In place of calculations or measurements, all entries below give a machine-learned model's estimate of what the named method would yield. Some random noise has been added.

Question: For Sc on Ti's site next to interstitial Pt in rutile TiO2 (P42/mnm), what is the complex binding energy for neutral defects (positive means attraction) in ML-predicted HSE06 hybrid DFT? Answer: 3.25 eV.
Next is the (Ag$_{\mathrm{C}}$ + Mo$_{\mathrm{C}}$) complex in cubic diamond (carbon), where ML-predicted HSE06 hybrid DFT puts the binding energy (positive if they attract) (between neutral defects) at about 0.3 eV.
ML-predicted HSE06 hybrid DFT predicts the complex binding energy for neutral pair from neutral constituents (positive if bound) for As on O's site next to interstitial Zn in rutile SnO2 (P42/mnm) to be about 1.1 eV.
For the B-Ti pair (B_{Zr}–Ti_{Zr}) in monoclinic ZrO2 (P21/c), the binding energy (positive if they attract) (between neutral defects) expected from ML-predicted HSE06 hybrid DFT is 0.8 eV.
The ML-predicted HSE06 hybrid DFT data give the binding energy (positive if they attract) (between neutral defects) for P on Si's site next to interstitial Cr in 3C-SiC (F-43m) as about 1.09 eV.
ML-predicted HSE06 hybrid DFT | the hydrogen-lanthanum pair (H_P–La_In) in InP | binding energy of the complex (neutral defects, positive means attraction) | 1.29 eV
Estimated Eb (energy released on pairing) for neutral pair from neutral constituents for the (Vac_O–Ag_Ga) defect complex in beta-gallium(III) oxide (No. 12) (ML-predicted HSE06 hybrid DFT): 4.4 eV.
In this work, the binding energy Eb (neutral defects, energy released on pairing) for a complex of a Na interstitial defect and substitutional vanadium on the Cd site in zinc-blende CdTe at the ML-predicted HSE06 hybrid DFT level is 0.30 eV.
For a carbon–bismuth defect pair (Cᵢ–Bi_B) in hexagonal boron nitride, ML-predicted HSE06 hybrid DFT gives the binding energy (positive if they attract) (between neutral defects) as about 2.90 eV.
Turning to the Zn_Al–S_O center in θ-Al2O3, the ML-predicted HSE06 hybrid DFT binding energy (positive if they attract) (between neutral defects) amounts to 1.46 eV.
Density functional theory with ML-predicted HSE06 hybrid DFT puts the defect-pair binding energy for N at a site normally held by Se in the first coordination shell of a single Bi atom replacing Se in monolayer MoSe2 (remark: all defects neutral) at 1.0 eV.
The ML-predicted HSE06 hybrid DFT result for the pairing energy for neutral defects (energy cost of separating the pair) of the Cd-Co pair (CdGa–CoGa) in GaN is 0.8 eV.
If you need the binding energy Eb for neutral pair from neutral constituents (positive means attraction) for a Sr-site vacancy neighboring Sb on the Sr site (V_Sr–Sb_Sr) in tetragonal STO (I4/mcm), ML-predicted HSE06 hybrid DFT gives about 3.3 eV.
